Approximate values from a learned model for possibly hypothetical materials.

* BiCsO₅Sr₂ [Immm]: ML-DFT (r2SCAN) CBM effective mass 0.60 m_e
* GaN (100) [P4₂/mnm]: ML-DFT (r2SCAN) ionization energy 5.93 eV
* tetragonal O₄PTb, Mg replacing Tb: ML-hybrid DFT (HSE06) (remark: further charges may be stable; 4f levels left out) E(0/1−) - E_VBM 0.59 eV
* Ga₂S₄Te [P4/nnc]: ML-r²SCAN+rVV10 average lattice thermal conductivity κL at 300 K without isotope scattering (Boltzmann transport equation, r2SCAN) 5.9 W m⁻¹ K⁻¹
* Be₇MoO₅Ti₁₄ (023) [Cmcm]: an ML model of the study of adsorption in HSE06+D4 (starting from r²SCAN's structures) adsorption energy E_ads of CO calculated using HSE06 with the D4 dispersion correction -3.59 eV
* AlGaIn₂Se₆ [P6₃/mmc]: ML-r²SCAN+rVV10 CBM effective mass 0.230 m_e
* a-Si₁₈.₆Al₁₇.₈Sc₄O₃₈.₇N₂₀.₈: ML-DFT (r2SCAN) (remark: a learned potential made the glass) predicted band gap including tail states 3.11 eV
* AgAlCdSe₃ [Cm], Ag monovacancy: ML-hybrid DFT (HSE06) (remark: further charges may be stable) E(0/1−) - E_VBM 0.09 eV
* Pd(111) on top of monazite-type LaPO₄(001): ML-r²SCAN+rVV10 with HSE06 band edges n-SBH 3.96 eV
* amorphous W37Si18Se45: ML-r²SCAN with HSE06's shift (remark: a learned potential made the glass; this method failed a lab check) predicted Tauc band gap 2.02 eV
* BaTa on amorphous ZrO2 with 2 O/nm² between them: ML-DFT (r2SCAN) (remark: a learned potential made the glass) W_sep (unrelaxed) 2.91 J/m2
* ZrSiSe/single-layer MoS₂: ML-r²SCAN+rVV10 Wad (unrelaxed) 0.29 J/m2
* Cd(0001) on BaO(001) (rock salt structure): ML-r²SCAN+rVV10 with HSE06 band edges n-SBH 1.43 eV
* AgBa₂N [R3m]: ML-r²SCAN+rVV10 bulk modulus B0 29.7 GPa
* Zr3NbSi2Ag [Pnma]: ML-DFT (r2SCAN) bulk modulus B0 139 GPa
* C₃Hf₄Si (101̄2) [P6₃/mmc]: ML-DFT (r2SCAN) work function 3.53 eV
* CoAl(110) on top of cubic perovskite-type SrMoO₃(110): ML-r²SCAN+rVV10 (remark: this method failed a lab check) interfacial work of separation 2.07 J/m2
* LaCu₂/AlSb(001) metal-semiconductor junction: ML-DFT (r2SCAN) interface energy -0.80 J/m2
* Li₄Mo₄N₇ (011̄2) [R3m]: ML-DFT (r2SCAN) specific surface energy 1.97 J/m2
* CaO₉Sr₂Ti₃ [P4/mmm]: ML-r²SCAN+rVV10 CBM effective mass 0.66 m_e
* LiBaTaS5 [Cmc21]: ML-hybrid DFT (HSE06) predicted energy gap 1.67 eV
* AlOBr bilayer: ML-r²SCAN+rVV10 (remark: this method failed a lab check) work of adhesion 0.224 J/m2
* amorphous W59Cu35Al6: ML-DFT (r2SCAN) (remark: a learned potential made the glass; the modulus is about 15% above a fully relaxed glass's) elastic modulus 173 GPa
* MnO₄Ti [Pmc2₁], Ga replacing Ti: ML-r²SCAN+rVV10 with HSE06 band edges (remark: further charges may be stable) E(0/1−) - E_VBM 0.90 eV
* Sr2Tb2O5 [C2/m], (100) surface: ML-DFT (r2SCAN) (remark: 4f levels left out) ionization energy 3.98 eV
* trigonal La₂O₃(0001) on an orthorhombic Ca₂SiO₄(100) substrate: ML-r²SCAN+rVV10 (remark: this method failed a lab check) interfacial work of separation 1.08 J/m2
* cubic DyH₂(111) on a monoclinic MoO₂(101̄) substrate, fit 2: ML-r²SCAN+rVV10 (remark: this method failed a lab check) interfacial work of separation 2.42 J/m2
* AsC₆N₃Nb₁₂ [P3̄m1], neutral N monovacancy, N-rich: ML-DFT (r2SCAN) formation energy 1.73 eV
* CaNiAs2 [Pnma]: ML-DFT (r2SCAN) room-temperature resistivity 57 μΩ-cm
* GaInO3 [P-1]: ML-r²SCAN+U (remark: without LO-TO splitting) top zone-centre optical mode 711 cm^-1
* Ba₅I₄U [I4/m]: ML-r²SCAN, from the Fermi surface average plasma frequency 1.50 eV
* Ag₂As₃O₈P₃S₈ [P1̄], antisite O on the P sublattice: ML-hybrid DFT (HSE06) (remark: further charges may be stable) E(1+/0) - E_VBM 0.87 eV